Crystal & Space group & Functional & Refractive-index anisotropy at 589 nm \\
\hline
InI$_{2}$F & P1, triclinic & ML-r²SCAN shifted to the HSE06 gap + SOC & 0.34 \\
Ga$_{3}$InY$_{4}$I$_{3}$Br$_{8}$F & P$\bar{1}$, triclinic & ML-r²SCAN+rVV10 shifted to the HSE06 gap & 0.177 \\
ZnBaPF & P4/nmm, tetragonal & ML-r²SCAN shifted to the HSE06 gap & 0.34 \\
Y$_{5}$As$_{15}$S$_{18}$N$_{12}$ & R3m, rhombohedral & ML-r²SCAN+rVV10 shifted to the HSE06 gap & 0.157 \\